Estimates for ideal, clean interfaces

| crystal | theory | remark | work of separation [J/m²] |
|---|---|---|---|
| tetragonal TiAl(110) deposited on L-Mg2NF(100) | ML-estimated r²SCAN+rVV10 | this method failed a lab check: work of separation | 1.54 |
| P-6m2 ZrTe(10-10) on P63mc GaN(11-20) | ML-estimated r²SCAN+rVV10 | this method failed a lab check: work of separation | 0.79 |